Approximate values from a learned model for known or invented materials

Within ML-HSE06 with spin–orbit coupling, Zn0.125Mg0.875S0.25Te0.75/In0.125Al0.875As0.125Sb0.875 on InAs(001) (remark: this method failed a lab check) is found to have a valence band lineup (Zn0.125Mg0.875S0.25Te0.75 measured from In0.125Al0.875As0.125Sb0.875) of -1.15 eV.
AlAs0.5625Sb0.4375/In0.4375Al0.4375Ga0.125P, strained to Al0.25Ga0.75As (001) was studied in ML-HSE06 with spin–orbit coupling (remark: this method failed a lab check), where its valence band lineup (AlAs0.5625Sb0.4375 measured from In0.4375Al0.4375Ga0.125P) equals 0.92 eV.
Within ML-HSE06 with spin–orbit coupling, In0.9375Al0.0625As0.6875Sb0.3125/InAs0.875P0.125 on GaSb(001) (remark: this method failed a lab check) is found to have a valence band lineup (In0.9375Al0.0625As0.6875Sb0.3125 measured from InAs0.875P0.125) of 0.33 eV.
Within ML-HSE06 with spin–orbit coupling, Zn0.3125Mg0.6875S0.9375Te0.0625/In0.3125Ga0.6875P, strained to GaAs (001) (remark: this method failed a lab check) is found to have a valence band lineup (Zn0.3125Mg0.6875S0.9375Te0.0625 measured from In0.3125Ga0.6875P) of -1.15 eV.
Al0.0625Ga0.9375As/In0.375Al0.625As, strained to GaAs (110) was studied in ML-HSE06 with spin–orbit coupling (remark: this method failed a lab check), where its valence band lineup (Al0.0625Ga0.9375As measured from In0.375Al0.625As) equals 0.10 eV.
Within ML-HSE06 with spin–orbit coupling, In0.3125Ga0.6875As/In0.125Ga0.875As0.125Sb0.875, strained to InP (001) (remark: this method failed a lab check) is found to have a valence band lineup (In0.3125Ga0.6875As measured from In0.125Ga0.875As0.125Sb0.875) of -0.72 eV.
In0.9375Ga0.0625As/AlSb, strained to AlSb (001) was studied in ML-HSE06 with spin–orbit coupling (remark: this method failed a lab check), where its valence band lineup (In0.9375Ga0.0625As measured from AlSb) equals -0.08 eV.
GaSb/MgSe, strained to InP (001) was studied in ML-HSE06 with spin–orbit coupling (remark: this method failed a lab check), where its valence band lineup (GaSb measured from MgSe) equals 2.54 eV.
Hg0.25Mg0.75S/MgS0.875Se0.125 on ZnSe(001) was studied in ML-HSE06 with spin–orbit coupling (remark: this method failed a lab check), where its valence band lineup (Hg0.25Mg0.75S measured from MgS0.875Se0.125) equals 0.38 eV.
Within ML-HSE06 with spin–orbit coupling, AlP0.875Sb0.125/Al0.75Ga0.25P, strained to GaP (001) (remark: this method failed a lab check) is found to have a valence band lineup (AlP0.875Sb0.125 measured from Al0.75Ga0.25P) of 0.50 eV.
Within ML-HSE06 with spin–orbit coupling, Al0.3125Ga0.6875As0.75Sb0.25/In0.75Al0.25As0.8125P0.1875, strained to Al0.9375Ga0.0625As (001) (remark: this method failed a lab check) is found to have a valence band lineup (Al0.3125Ga0.6875As0.75Sb0.25 measured from In0.75Al0.25As0.8125P0.1875) of 0.21 eV.
Within ML-HSE06 with spin–orbit coupling, Mg0.3125Zn0.6875O/In0.375Al0.625N, strained to Al0.8125Ga0.1875N (0001) (remark: this method failed a lab check) is found to have a valence band lineup (Mg0.3125Zn0.6875O measured from In0.375Al0.625N) of -0.26 eV.